Machine-learning estimates, not calculations

Q: What does ML-r²SCAN+rVV10 give for Dy₂O₃(110) covered by Rb₂S(110)?
A: The work of separation is 0.88 J m⁻².

Task: estimate the ML-r²SCAN+rVV10 result for Im-3m Nb(110) on Fd-3m CoCr2O4(100) (remark: this method failed a lab check: work of separation).
Answer: work of separation 3.79 J m⁻²